Within ML-r2SCAN, amorphous As14Sn61Te20S5 (remark: a learned potential made the glass) is found to have a static dielectric constant of 36.0.

Within ML-r2SCAN, glassy Hf-Zn-O (cation ratio Hf:Zn = 61:39) (remark: a learned potential made the glass) is found to have a static dielectric constant of 17.8.

Within ML-r2SCAN, glassy Si-Al-S (35 at.% Al and 23 at.% S, balance Si) (remark: a learned potential made the glass) is found to have a static dielectric constant of 12.3.

glassy Hf-Ba-O (cation ratio Hf:Ba = 88:12) was studied in ML-r2SCAN (remark: a learned potential made the glass), where its static dielectric constant equals 17.8.

Within ML-r2SCAN, amorphous P43S30Te21Se6 (remark: a learned potential made the glass) is found to have a static dielectric constant of 12.9.

Within ML-r2SCAN, amorphous C68Al12Zr10B10 oxide (remark: a learned potential made the glass) is found to have a static dielectric constant of 5.57.

Within ML-r2SCAN, glassy S-Lu (19 at.% Lu, balance S) (remark: a learned potential made the glass) is found to have a static dielectric constant of 9.3.

amorphous Ti79Sc12Y9 oxide was studied in ML-r2SCAN (remark: a learned potential made the glass), where its static dielectric constant equals 29.1.

Within ML-r2SCAN, glassy Hf-Al-Ta-O (cation ratio Hf:Al:Ta = 54:39:7) (remark: a learned potential made the glass) is found to have a static dielectric constant of 15.3.

Within ML-r2SCAN, glassy As-Ge-Te (37 at.% Ge and 26 at.% Te, balance As) (remark: a learned potential made the glass) is found to have a static dielectric constant of 23.9.

amorphous Ta oxynitride with 8% N was studied in ML-r2SCAN (remark: a learned potential made the glass), where its static dielectric constant equals 20.5.

glassy In-Ge-Hf-O (cation ratio In:Ge:Hf = 58:22:20) was studied in ML-r2SCAN (remark: a learned potential made the glass), where its static dielectric constant equals 15.1.

Within ML-r2SCAN, amorphous Sb70S30 (remark: a learned potential made the glass) is found to have a static dielectric constant of 36.8.

Within ML-r2SCAN, amorphous Si50Ge35Mg15 oxide (remark: a learned potential made the glass) is found to have a static dielectric constant of 5.50.

Within ML-r2SCAN, glassy Zr-La-Hf-Si-O (cation ratio Zr:La:Hf:Si = 60:17:17:6) (remark: a learned potential made the glass) is found to have a static dielectric constant of 22.1.

glassy S-Ni-Se (16 at.% Ni and 13 at.% Se, balance S) was studied in ML-r2SCAN (remark: a learned potential made the glass), where its static dielectric constant equals 7.26.